Estimated by a model fitted to DFT

Formula, Method, Remark, Work of separation [J/m^2]
P-3m1 Ag2BaS2(0001) on R-3 SbI3(0001), surrogate r2SCAN+rVV10, -, 0.4
Os(0001)/ScPO4(100) stack, surrogate r2SCAN+rVV10, this method failed a lab check: a work of adhesion's change between two substrates, 0.7
I-42d SiO2(110) on R-3m BaGeF6(10-10), surrogate r2SCAN+rVV10, -, 1.3
CaTiO3(010)/WO3(001) interface, surrogate r2SCAN+rVV10, -, 0.6